Approximate values from a learned model for real and hypothetical materials (not calculations):

tetragonal barium strontium tin antimonide Ba2Sr2SnSb4 [P42/nmc] was studied in ML-r²SCAN+rVV10, where its formation energy equals -1.0 eV atom⁻¹.
tetragonal Sc2Sb3Se2 [P4/nmm] was studied in ML-r²SCAN+rVV10, where its B_0 equals 69 GPa.
orthorhombic hafnium molybdenum carbide Hf3MoC4 [Cmmm] was studied in ML-DFT-r2SCAN, where its intraband plasma frequency equals 4.0 eV.
Within an ML model of the study of adsorption in HSE06+D4 (starting from r²SCAN's structures), the (011) surface of SrPbTi2O6 [Amm2] is found to have an E_ads(H) from HSE06+D4 of 0.2 eV.
Within ML-DFT-r2SCAN, a neutral oxygen vacancy defect (v_O) in tetragonal strontium zirconium titanium oxide Sr8ZrTi7O24 [I4mm] (O-rich regime) is found to have an E_f of 5.1 eV.
Within an ML model of a dielectric-dependent hybrid+SOC, a BaZrO3/KTaxSb1−xO3 (x = 0.5) heterostructure on NdScO3(001) (remark: this method failed a lab check) is found to have a valence band offset of BaZrO3 with respect to KTa0.5Sb0.5O3 of 0.1 eV.
cubic ScPd3 (100) on orthorhombic GdScO3 (110) was studied in ML-r²SCAN+rVV10 (remark: this method failed a lab check), where its W_sep equals 2.1 J/m2.
amorphous Zn78Hf12B10 oxide was studied in ML-r²SCAN+rVV10 (remark: a learned potential made the glass), where its Young's modulus of elasticity equals 93 GPa.
monoclinic erbium manganese thallium oxide Er2Mn3Tl4O15 [P21/c] was studied in ML-r²SCAN+U, where its hole effective mass m_h* equals 5 m_e.
Within ML-r²SCAN+rVV10, cubic GaAs (100) on trigonal Ge3N4 (10-10) (remark: this method failed a lab check) is found to have a W_sep of 2.0 J/m2.
Within ML-r²SCAN+rVV10, monoclinic Y2Si2O7 (110) on tetragonal V3S (110) (remark: this method failed a lab check) is found to have a W_sep of 1.5 J/m2.
ReSbO5 [I-4] was studied in ML-r²SCANh, where its static ε_r equals 10.
amorphous Co36Si32B18N14 at 2.934 g/cm³ was studied in ML-r²SCAN+rVV10 (remark: a learned potential made the glass), where its formation energy equals -0.1 eV atom⁻¹.
orthorhombic TiVIr intermetallic [Cmmm] was studied in ML-DFT-r2SCAN, where its intraband plasma frequency equals 3.9 eV.
tetragonal CaAl2GeN4 [I-42m] (T = 300 K) was studied in ML-DFT-r2SCAN, where its k_L (no isotope scattering) equals 36 W/m·K.
Within ML-r²SCAN+rVV10, the monoclinic rubidium lead tin chloride Rb2PbSnCl6(010) surface [P21/c] (from the bulk band edges) is found to have an ionisation energy of 5.3 eV.
Within an ML model of a dielectric-dependent hybrid+SOC, Ca0.5Pb0.5TiO3/LaAlO3 on BaHf0.25Ti0.75O3(001) (remark: this method failed a lab check) is found to have a conduction band offset of LaAlO3 with respect to Ca0.5Pb0.5TiO3 of 1.7 eV.
Within ML-DFT-r2SCAN, monoclinic Ba3Sc2Ga3FeO12 [C2] is found to have a static ε_r of 15.
Within ML-DFT-r2SCAN, tetragonal potassium cadmium fluoride K3Cd2F7 [I4/mmm] is found to have a hole effective mass m_h* of 1.7 m_e.
trigonal LaYHoAs2P3 [P3m1] was studied in ML-DFT-r2SCAN (remark: 4f levels left out), where its estimated band-gap energy equals 0.0 eV.
Within ML-r²SCAN+rVV10, a-SnGeSe (atomic ratio Sn:Ge:Se = 17:49:34) (remark: a learned potential made the glass) is found to have a dens. of 5.3 g/cm³.
monoclinic La2CuAl2 intermetallic [C2/m] was studied in ML-DFT-r2SCAN, where its shear modulus equals 21 GPa.
Within ML-DFT-HSE06, VI2 [P-3m1] is found to have an ε_∞ of 4.5.
Within ML-DFT-r2SCAN, the (010) facet of orthorhombic HfZr5Tc2Ag intermetallic [Cmcm] is found to have a work function Φ of 3.9 eV.